{"compound": "TiBa5C4", "space_group": "C2/m", "method": "ML-r2SCAN meta-GGA", "plasma frequency ωp [eV]": 1.71}
{"compound": "Ga2 Nb1 Rh2 Sc1 Si4", "space_group": "Imm2", "method": "ML-r2SCAN meta-GGA", "plasma frequency ωp [eV]": 2.90}
{"compound": "Au9 Ho5 La4 Mg3 Rh3", "space_group": "I4mm", "method": "ML-r2SCAN meta-GGA", "plasma frequency ωp [eV]": 3.21}
{"compound": "In1 La1 Tl2", "space_group": "P4/mmm", "method": "ML-r2SCAN meta-GGA", "plasma frequency ωp [eV]": 5.88}
{"compound": "In1 Mg4 Rh5", "space_group": "P4/mmm", "method": "ML-r2SCAN meta-GGA", "plasma frequency ωp [eV]": 6.09}
{"compound": "Mn2 P1 Ru1 Sb3 Ti5", "space_group": "P63/mcm", "method": "ML-r2SCAN meta-GGA", "plasma frequency ωp [eV]": 2.10}
{"compound": "Au1 Bi1 Ge3 Pb2 Se2", "space_group": "Pmmn", "method": "ML-r2SCAN+rVV10", "plasma frequency ωp [eV]": 3.22}
{"compound": "Au2 Nb3 Ta4", "space_group": "C2/m", "method": "ML-r2SCAN meta-GGA", "plasma frequency ωp [eV]": 3.56}
{"compound": "Ba2 Ca1 Cu3 Pd3 Te9", "space_group": "Cmcm", "method": "ML-r2SCAN+rVV10", "plasma frequency ωp [eV]": 2.35}
{"compound": "Ag1 Ba2 Ga4 Zn3", "space_group": "P-4m2", "method": "ML-r2SCAN meta-GGA", "plasma frequency ωp [eV]": 4.73}
{"compound": "Ag1 Ba2 Pt3 V4", "space_group": "P21", "method": "ML-r2SCAN meta-GGA", "plasma frequency ωp [eV]": 1.56}
{"compound": "In1 Mg1 Y14", "space_group": "P4/mmm", "method": "ML-r2SCAN meta-GGA", "plasma frequency ωp [eV]": 1.76}
{"compound": "Bi1 Sn1 Ti6", "space_group": "Amm2", "method": "ML-r2SCAN meta-GGA", "plasma frequency ωp [eV]": 1.74}
{"compound": "TiIn2Sn", "space_group": "P2/m", "method": "ML-r2SCAN meta-GGA", "plasma frequency ωp [eV]": 3.72}
{"compound": "LiMgScNi11Pd2", "space_group": "C2/m", "method": "ML-r2SCAN meta-GGA", "plasma frequency ωp [eV]": 3.62}
{"compound": "Ge2 Ir1 Mn1", "space_group": "C2/m", "method": "ML-r2SCAN meta-GGA", "plasma frequency ωp [eV]": 3.16}
{"compound": "B2 Ga1 V1 W1", "space_group": "Pmmn", "method": "ML-r2SCAN meta-GGA", "plasma frequency ωp [eV]": 3.29}
{"compound": "C1 Fe10 Ga3 La1", "space_group": "Fmm2", "method": "ML-r2SCAN meta-GGA", "plasma frequency ωp [eV]": 2.49}
{"compound": "Ga6 Hf1 Ni6", "space_group": "P6/mmm", "method": "ML-r2SCAN meta-GGA", "plasma frequency ωp [eV]": 3.63}
{"compound": "Au2 Ga2 Sb1", "space_group": "P63/mmc", "method": "ML-r2SCAN meta-GGA", "plasma frequency ωp [eV]": 6.09}
{"compound": "V4Ru5Si", "space_group": "P4/mmm", "method": "ML-r2SCAN meta-GGA", "plasma frequency ωp [eV]": 3.93}
{"compound": "B1 Pd6", "space_group": "R-3m", "method": "ML-r2SCAN meta-GGA", "plasma frequency ωp [eV]": 5.19}
{"compound": "As1 Cu1 Zr1", "space_group": "P-62m", "method": "ML-r2SCAN meta-GGA", "plasma frequency ωp [eV]": 1.96}
{"compound": "Cu2 Pt1 S3 Sb1", "space_group": "Immm", "method": "ML-r2SCAN meta-GGA", "plasma frequency ωp [eV]": 2.58}
{"compound": "La2Mg14Ir7Pd10", "space_group": "Pnma", "method": "ML-r2SCAN meta-GGA", "plasma frequency ωp [eV]": 2.64}
{"compound": "Bi1 Cu3 O12 V4", "space_group": "Im-3", "method": "ML-r2SCAN+U", "plasma frequency ωp [eV]": 1.92}
{"compound": "Al16 Gd1 Ru2 Ti10", "space_group": "Cmcm", "method": "ML-r2SCAN meta-GGA", "plasma frequency ωp [eV]": 2.17}
{"compound": "Al1 Ba1 Ga3", "space_group": "I4mm", "method": "ML-r2SCAN meta-GGA", "plasma frequency ωp [eV]": 4.45}
{"compound": "Au3 Ni1 Sb8", "space_group": "P-42m", "method": "ML-r2SCAN meta-GGA", "plasma frequency ωp [eV]": 4.45}
{"compound": "Al2 N1 Ni6", "space_group": "P4/mmm", "method": "ML-r2SCAN meta-GGA", "plasma frequency ωp [eV]": 2.83}
{"compound": "Ir1 Ni16 Sr2", "space_group": "R3m", "method": "ML-r2SCAN meta-GGA", "plasma frequency ωp [eV]": 2.82}
{"compound": "Ag3 Al1 Ge2", "space_group": "Imma", "method": "ML-r2SCAN meta-GGA", "r2SCAN plasma frequency [eV]": 5.90}